Predictions of a model fitted to DFT.

formula; space group; case; theory; remark; result
SrCaMnTe2S4O3; #2; -; ML-r²SCAN shifted to the HSE06 gap; -; photon energy at which the direct absorption coefficient reaches 1 μm⁻¹ 2.12 eV
Ru6Al5Si; #65; -; ML-r2SCAN; -; bulk-to-shear modulus ratio 1.88
ZrNiAu; Cmmm; -; ML-r2SCAN; -; ε″ (interband, 1.5 eV) 15.9
Ba3In3As5; #167; In_i defect; ML-DD-RSH-CAM; further charges may be stable; donor ionization energy (0/+) 0.09 eV
nickel metaphosphate; #162; -; ML-r²SCAN+U; -; phonon free energy F_ph(1000 K) -95 meV atom⁻¹
GdCoRuGe2; I-4m2; -; ML-r2SCAN; -; magnetization 0.825 T
LiHoRh2; #225; -; ML-r2SCAN; -; density of states at the Fermi energy 0.499 per eV per atom
Na2HgCrBr7; #74; -; ML-r²SCAN+U; -; VB1–VB2 splitting in the spin channel of the VBM 0.007 eV
YLiSeS; #156; -; ML-r2SCAN; -; binding energy of the electron polaron 79 meV
Y(TaO3)3; #14; -; ML-r²SCAN+rVV10; -; bulk-to-shear modulus ratio 1.67
Sr2Ag2AsSb; P-6m2; -; ML-r²SCAN+rVV10; -; elastic stiffness constant C13 24 GPa
Sr2Ca3Sb4; #14; for T = 300 K; ML-r²SCAN+rVV10; -; lattice contribution to the thermal diffusivity 1.19 mm²/s